Neural-network predictions (not simulated directly)

With ML-r2SCAN+rVV10 with HSE06 band edges, we obtain for Au(111) on MgAl2O4(001) (spinel structure) a φ$_{Bn}$ of 4.01 eV.
With ML-r2SCAN+rVV10 with HSE06 band edges, we obtain for K(110) on Hf-ended SrHfO3(101) (orthorhombic perovskite structure) a φ$_{Bn}$ of 0.90 eV.